Approximate values: calculated results with some random noise added.

Within the approximate HSE06 approximation, the transition level below conduction band (0/-1) for Ge on Zr's site next to interstitial F in monoclinic ZrO2 (P21/c) (remark: Ge_Zr–F_i can rearrange into a lower defect) takes the value 3.49 eV.
The value we adopt for the approximate HSE06 transition level below conduction band (+1/0) of N at the C position neighboring Sc at the Si position in 4H-SiC (P6_3mc, no. 186) (remark: at or just beyond a band edge in HSE06) is about 3.36 eV.
Evaluating the transition level below conduction band (0/-2) for Ba at the Zr position in monoclinic ZrO2 (P2_1/c, no. 14) (remark: the host may rearrange around Ba_Zr(0)) with approximate HSE06 gives about 3.66 eV.
The approximate HSE06 functional places the transition level below conduction band (+1/0) for As on Si's site next to Se on Si's site in diamond cubic Si (Fd-3m) at about -0.05 eV.
We consider P at the S position neighboring Ta at the Mo position in molybdenite (MoS2) (P6_3/mmc, no. 194), for which the approximate HSE06 transition level below conduction band (-1/-2) is about 0.71 eV.
With approximate HSE06, the transition level below conduction band (+1/0) for a C substitutional neighboring a P substitutional in Ge is about 0.08 eV.
Turning to Si on In's site next to Ti on In's site in bixbyite In2O3 (Ia-3), the approximate HSE06 transition level below conduction band (+3/+2) amounts to 2.5 eV.
Evaluating the transition level below conduction band (+1/-1) for Mg at the Ti position neighboring Nb at the Ti position in tetragonal SrTiO3 (I4/mcm, no. 140) (remark: sensitive to the host's soft mode; the perfect host can distort, which the reference lacks; the host may rearrange around Mg_Ti–Nb_Ti(+1)) with approximate HSE06 gives 2.6 eV.
The transition level below conduction band (-2/-4) that approximate HSE06 assigns to Hf at the Si position neighboring a Si vacancy defect in beta-Si3N4 (P6_3/m, no. 176) (remark: the host may rearrange around Hf_Si–v_Si(-2); Hf_Si–v_Si(-4) may not be converged; Hf_Si–v_Si can rearrange into a lower defect) is 3.01 eV.
If approximate HSE06 is used for Si at the Y position neighboring an Y vacancy defect in C-type Y2O3 (remark: the host may rearrange around Si_Y–v_Y(+1)), the resulting transition level below conduction band (+1/-2) is 3.53 eV.
The transition level below conduction band (0/-1) obtained with approximate HSE06 for C at the N position neighboring O at the N position in beta-Si3N4 (P6_3/m, no. 176) (remark: C_N–O_N(-1) has rearranged away from the named sites; the host may rearrange around C_N–O_N(-1)) is 1.8 eV.
Density functional theory with approximate HSE06 puts the transition level below conduction band (+1/0) for N at the O position neighboring an interstitial H atom in MgO at about 5.72 eV.
In approximate HSE06, the transition level below conduction band (-2/-3) associated with a Si antisite on the N site neighboring Ti at the Si position in β-Si3N4 (P6_3/m, no. 176) (remark: some electrons of Si_N–Ti_Si(-3) may be the host's own) is about 0.0 eV.
